Estimated by a model fitted to DFT

Pm-3m trinickel silicide (110) on a Cmcm silver copper sulfide (010) substrate was studied in ML-predicted r²SCAN+rVV10 (remark: this method failed a lab check: work of separation), where its work of separation equals 2.67 J m⁻².
Pa-3 platinum diarsenide (110) on a Pnnm calcium chloride (010) substrate was studied in ML-predicted r²SCAN+rVV10, where its work of separation equals 0.65 J m⁻².
P4_2/mnm tin dioxide (110) on a Fm-3m silver bromide (100) substrate was studied in ML-predicted r²SCAN+rVV10, where its work of separation equals 0.73 J m⁻².
Within ML-predicted r²SCAN+rVV10, the litharge-type lead(II) oxide (001)/iron(110) interface (remark: this method failed a lab check: a work of adhesion's change between two substrates) is found to have a work of separation of 1.08 J m⁻².
Fd-3m TiW(100) [bcc (100)] on a P4_2/mnm titanium dioxide (100) substrate was studied in ML-predicted r²SCAN+rVV10 (remark: this method failed a lab check: work of separation), where its work of separation equals 2.49 J m⁻².
Within ML-predicted r²SCAN+rVV10, Fm-3m Au(110) on P4/mmm CoPt(001) is found to have a work of separation of 3.24 J m⁻².
I41md NbAs(001) on Cmcm ZrSi(001) was studied in ML-predicted r²SCAN+rVV10, where its work of separation equals 3.71 J m⁻².
Within ML-predicted r²SCAN+rVV10, Pm-3m scandium trialuminide (100) on an I4/mmm Rb2HgO2(001) substrate (remark: this method failed a lab check: work of separation) is found to have a work of separation of 1.06 J m⁻².
R-3m KLaO2(0001) on Cc Cu2GeS3(010) was studied in ML-predicted r²SCAN+rVV10, where its work of separation equals 0.35 J m⁻².
P4/nmm zirconium silicon selenide (001) on a Pm-3n V3Sb(110) substrate was studied in ML-predicted r²SCAN+rVV10, where its work of separation equals 2.15 J m⁻².
Within ML-predicted r²SCAN+rVV10, I4/mmm TiAl3(112) on C2/m TaSb2(001) is found to have a work of separation of 3.1 J m⁻².
P-3m1 hafnium disulfide (0001) on an I4/mmm Cs2HgO2(110) substrate was studied in ML-predicted r²SCAN+rVV10, where its work of separation equals 0.29 J m⁻².
Within ML-predicted r²SCAN+rVV10, Fm-3m niobium nitride (100) on a Pm-3m Sc3InN(100) substrate is found to have a work of separation of 3.98 J m⁻².
Within ML-predicted r²SCAN+rVV10, I4/mcm Co2B(101) on Pnma SrY2O4(001) (remark: this method failed a lab check: work of separation) is found to have a work of separation of 1.49 J m⁻².
Within ML-predicted r²SCAN+rVV10, Fm-3m ScSb(100) on Pa-3 MgSe2(100) (remark: this method failed a lab check: work of separation) is found to have a work of separation of 0.48 J m⁻².
Pm-3m thorium monotelluride (110) on a P-6m2 molybdenum monocarbide (11-20) substrate was studied in ML-predicted r²SCAN+rVV10, where its work of separation equals 2.83 J m⁻².
Within ML-predicted r²SCAN+rVV10, I41/amd ThSiO4(110) on 4H SiC(10-10) is found to have a work of separation of 1.5 J m⁻².
P6_3/mmc beryllium(0001) on a Pnma calcium stannate (001) substrate was studied in ML-predicted r²SCAN+rVV10 (remark: this method failed a lab check: work of separation), where its work of separation equals 2.91 J m⁻².
Within ML-predicted r²SCAN+rVV10, P-3m1 titanium diselenide (0001) on a P-3m1 lanthanum oxide (0001) substrate (remark: this method failed a lab check: work of separation) is found to have a work of separation of 0.41 J m⁻².
Within ML-predicted r²SCAN+rVV10, P4/nmm thulium oxyiodide (001) on a R-3m KLaO2(10-14) substrate is found to have a work of separation of 0.36 J m⁻².
P-3m1 TiTe2(0001) on P6222 NbGe2(10-10) was studied in ML-predicted r²SCAN+rVV10, where its work of separation equals 1.17 J m⁻².
Within ML-predicted r²SCAN+rVV10, C2/c Cu6Sn5(100) on a Pm-3m Sr3SnO(110) substrate is found to have a work of separation of 1.42 J m⁻².
I4/mcm Zr2Ni(110) on a P-3m1 CaO2H2(0001) substrate was studied in ML-predicted r²SCAN+rVV10 (remark: this method failed a lab check: work of separation), where its work of separation equals 1.15 J m⁻².
Ce(001) on O-ended PdCoO2(0001) (delafossite structure) was studied in ML-predicted r²SCAN+rVV10 (remark: this method has passed no lab check, and failed one on pairs that react), where its work of separation equals 5.43 J m⁻².